A fitted model's guesses for materials that may not exist (not simulated directly)

With ML-r²SCAN+rVV10, we obtain for PbSi4Te7 [#164] a me* in the ab plane of 0.31 m_0.
Calculations on RbCdCrF6 [P-31c] with ML-r²SCAN+U yield a me* in the ab plane of 0.89 m_0.
Calculations on Rb2LiLaF6 [#166] with ML-r2SCAN yield a me* in the ab plane of 18.1 m_0.
Calculations on BaVAlO6 [P312] with ML-r2SCAN yield a me* in the ab plane of 4.2 m_0.